Approximate values from a learned model for possibly hypothetical materials (not first-principles results)

Ni12PdSb3 in P4/mmm by ML-r2SCAN meta-GGA → √⟨v_F²⟩ 1.91 ×10⁵ m/s
orthorhombic WPt4Ag intermetallic in Pmmm, orthorhombic by ML-r2SCAN meta-GGA → √⟨v_F²⟩ 5.92 ×10⁵ m/s
Nb4Zr3Cu4 in Immm by ML-r2SCAN meta-GGA → √⟨v_F²⟩ 3.25 ×10⁵ m/s
Sc8As3PSe4 in R-3m by ML-r2SCAN meta-GGA → √⟨v_F²⟩ 5.57 ×10⁵ m/s
triclinic Ti9Zn11Ga4Co6Rh3 in P1, triclinic by ML-r2SCAN meta-GGA → √⟨v_F²⟩ 1.93 ×10⁵ m/s
tetragonal Ca2CuZn3Sn4 intermetallic in P-4m2, tetragonal by ML-r2SCAN meta-GGA → √⟨v_F²⟩ 8.8 ×10⁵ m/s
LaMgIn6 in Amm2 by ML-r2SCAN meta-GGA → √⟨v_F²⟩ 7.23 ×10⁵ m/s
Sc2TiIr3 in Cmmm by ML-r2SCAN meta-GGA → √⟨v_F²⟩ 5.28 ×10⁵ m/s